Learned estimates of DFT results for possibly hypothetical materials (not first-principles results):

- NaAlF₄(010) (Cmcm)/FeSi(110) (P2₁3): ML-r2SCAN+rVV10 (remark: this method failed a lab check) work of separation 0.3 J/m²
- rhombohedral TlBO₃ (space group R3̄c, no. 167): ML-hybrid DFT (HSE06) static dielectric constant 13
- orthorhombic Ac₄ZrMn₂Ge₂Pd₄ (space group Pnma, no. 62): ML-DFT (r2SCAN) shear modulus 28 GPa
- tetragonal Cs₂₁Tl₃PbAu₇I₁₉ (space group I4̄m2, no. 119): ML-r2SCAN+rVV10 bulk modulus 13 GPa
- Ba2Zr6O13 (space group C2/m), Ba migration by the vacancy mechanism, charge: 2, path: the easiest: ML-HSE06 on a learned potential's paths migration barrier 2.3 eV
- triclinic SrYGa₂ (space group P1̄, no. 2): ML-r2SCAN, quasi-harmonic to first order mean linear thermal expansion at 300 K by r2SCAN 14 10⁻⁶/K
- BaAuSF (space group Cmme), N on S's site: ML-hybrid DFT (HSE06) (remark: further charges may be stable) transition level above valence band (0/-1) 1.2 eV
- monoclinic Ti₂Mn(PO₄)₂ (space group P2₁/c, no. 14): ML-r2SCAN+U and HSE06 static dielectric constant 9
- monoclinic Cu₂HfTe₃ (space group C2/m, no. 12), Cr_Hf, at the allowed chemical potentials that minimize its formation energy: ML-r2SCAN with HSE06 band edges (remark: further charges may be stable) formation energy with Fermi level in mid gap 0.3 eV
- Y solute in Pd at 550 K: ML-DFT (r2SCAN) free energy of segregation to grain boundaries -0.5 eV
- Ta₂₄.₃Zr₅O₇₀.₇ glass: ML-DFT (r2SCAN) (remark: a learned potential made the glass) static dielectric constant 20
- Co2Al (space group P42/mnm), (100) surface: ML-BEEF-vdW, on RPBE's structures adsorption energy of H by BEEF-vdW -0.5 eV
- Ag on an AlN(0001̄) substrate: ML-DFT (r2SCAN) interface energy 2.2 J/m²
- YAg on a Si(001) substrate, with Ba segregation: ML-r2SCAN with HSE06 band edges (remark: this method failed a lab check) electron barrier 0.1 eV
- orthorhombic CsBaNbS₄(101) surface (space group Pnma, no. 62): ML-r2SCAN+rVV10 surface energy 0.4 J/m²
- monoclinic ZrB₁₂H₁₂ (space group C2/c, no. 15): ML-DFT (r2SCAN) hole mass 2.7 m_e